Machine-learning estimates, not calculations

We ran ML-predicted HSE06 on a Ga atom occupying an In site paired with an Y_In substitution in bixbyite In2O3 in Ia-3 and found that its binding energy (positive if they attract) (between neutral defects) is 0.04 eV. When the first-neighbour pair formed by one Be atom in an interstitial position and the Zr monovacancy in Hf0.5Zr0.5O2 in hafnia's polar orthorhombic form, with Hf and Zr in alternate (001) planes is calculated with ML-estimated HSE06, the binding energy (positive if they attract) (Fermi level at the conduction band's bottom) is 0.91 eV. We ran ML-predicted HSE06 on the nearest-neighbour pair of the C-on-O substitution and K at an interstitial site in monoclinic HfO2 and found that its E_B (neutral) is 3.31 eV. We ran surrogate r2SCAN on the F_Si-V_Si pair with charge 0 in 4H-SiC and found that its migration energy is 6.55 eV. We ran ML-r2SCAN on diffusing Ni interstitials, q = +1 in wurtzite GaN and found that its hopping barrier for long-range diffusion is 0.79 eV. When substitutional Ag on the Si site and Ag substituting for Si on neighbouring sites in silicon is calculated with surrogate HSE06 (remark: shallow levels aren't counted), the energy of the -1/-2 transition above the valence band top is 1.05 eV. We ran ML-HSE06 on the V_O-Ni_i complex in α-Al2O3 and found that its binding energy (positive if they attract) (Fermi level at the valence band's top) is -2.03 eV. We ran ML-HSE06 on Mg on Al's site next to Te on N's site in wurtzite AlN in P63mc (remark: shallow levels aren't counted) and found that its ε(+3/+2) referenced to the valence band edge is 0.36 eV. We ran estimated r2SCAN on Na atom at an interstitial site [+1] in ZrO2 (monoclinic) and found that its hopping barrier for long-range diffusion is 2.34 eV. When one Li atom in an interstitial position and the Te-on-N substitution side by side in beta-Si3N4 is calculated with estimated HSE06, the binding energy for E_F pinned at mid-gap is -0.34 eV. We ran ML-HSE06 on F substituting for C next to substitutional O on the C sublattice in diamond (C) (remark: shallow levels aren't counted) and found that its +2/+1 ionization level above the VBM is 0.77 eV. We ran surrogate HSE06 on interstitially diffusing Lu carrying total charge +3 in bulk 2H-MoS2 and found that its migration enthalpy is 1.44 eV.